Learned estimates of DFT results.

| formula | functional | remark | barrier height Φ$_{Bn}$ [eV] |
|---|---|---|---|
| interface between YZn and Si(111), with As segregated at the interface | ML-r²SCAN with HSE06 band edges | this method failed a lab check | 0.29 |
| interface between HfSi and α-Ga$_2$O$_3$(11$\bar{2}$0) | ML-r²SCAN with HSE06 band edges | this method failed a lab check | 0.22 |
| interface between VIr$_3$ and AlGaAs$_2$(110) | ML-r²SCAN with HSE06 band edges | this method failed a lab check | 0.79 |
| Sc3Si5 on F-terminated diamond(110) | ML-r²SCAN with HSE06 band edges | this method failed a lab check | 0.95 |
| ScGa2 on Si(001) | ML-r²SCAN with HSE06 band edges | this method failed a lab check | 0.14 |
| interface between VSb$_2$ and AlN(0001) | ML-r²SCAN with HSE06 band edges | this method failed a lab check | 1.89 |
| interface between RuB$_2$ and Ge(111) | ML-r²SCAN with HSE06 band edges | this method failed a lab check | 0.65 |
| interface between YIr and InAlAs$_2$(001) | ML-r²SCAN with HSE06 band edges | this method failed a lab check | 0.26 |
| interface between VZn$_3$ and GaP(001) | ML-r²SCAN with HSE06 band edges | this method failed a lab check | 1.21 |
| interface between YB$_{12}$ and SiGe(110) | ML-r²SCAN with HSE06 band edges | this method failed a lab check | 0.64 |
| interface between LaRh$_3$ and diamond(001) | ML-r²SCAN with HSE06 band edges | this method failed a lab check | 4.17 |
| interface between ZrIr$_2$ and GaN(000$\bar{1}$) | ML-r²SCAN with HSE06 band edges | this method failed a lab check | 0.80 |
| interface between PtTe$_2$ and diamond(001) | ML-r²SCAN with HSE06 band edges | this method failed a lab check | 4.05 |
| Pd3Pb on In2AsP(110) | ML-r²SCAN with HSE06 band edges | this method failed a lab check | 0.03 |
| interface between Zr$_5$Si$_3$ and N-terminated diamond(001) | ML-r²SCAN with HSE06 band edges | this method failed a lab check | 3.43 |
| interface between Ni$_4$B$_3$ and AlSb(001) | ML-r²SCAN with HSE06 band edges | this method failed a lab check | 0.93 |
| interface between Mg$_2$Y and InP(001) | ML-r²SCAN with HSE06 band edges | this method failed a lab check | 0.03 |
| PdCu3 on AlP(001) | ML-r²SCAN with HSE06 band edges | this method failed a lab check | 0.78 |
| interface between Hf$_3$Rh$_5$ and Si(110) | ML-r²SCAN with HSE06 band edges | this method failed a lab check | 0.58 |
| interface between Ta$_2$Co and Si(001), with Te segregated at the interface | ML-r²SCAN with HSE06 band edges | this method failed a lab check | 0.39 |
| interface between Sc$_5$Si$_3$ and Si(001), with Mg segregated at the interface | ML-r²SCAN with HSE06 band edges | this method failed a lab check | 0.16 |
| interface between PtSn$_2$ and AlSb(001) | ML-r²SCAN with HSE06 band edges | this method failed a lab check | 0.97 |
| Pd3B on SiGe(001) | ML-r²SCAN with HSE06 band edges | this method failed a lab check | 0.74 |
| NbAu2 on CdSe(000-1) | ML-r²SCAN with HSE06 band edges | this method failed a lab check | 0.28 |
| interface between PtSn$_4$ and GaAs(001) | ML-r²SCAN with HSE06 band edges | this method failed a lab check | 0.70 |
| interface between ScPd$_3$ and diamond(110) | ML-r²SCAN with HSE06 band edges | this method failed a lab check | 4.18 |
| interface between PtGe$_2$ and c-BN(110) | ML-r²SCAN with HSE06 band edges | this method failed a lab check | 2.50 |
| interface between WNi$_4$ and O-terminated diamond(111) | ML-r²SCAN with HSE06 band edges | this method failed a lab check | 3.69 |
| Nb3Au2 on AlN(10-10) | ML-r²SCAN with HSE06 band edges | this method failed a lab check | 2.60 |
| TiN on Si(001), with segregated W | ML-r²SCAN with HSE06 band edges | this method failed a lab check | 0.56 |
| interface between TaRh$_3$ and 4H-SiC(0001) | ML-r²SCAN with HSE06 band edges | this method failed a lab check | 1.72 |
| interface between NbC and c-BN(001) | ML-r²SCAN with HSE06 band edges | this method failed a lab check | 2.82 |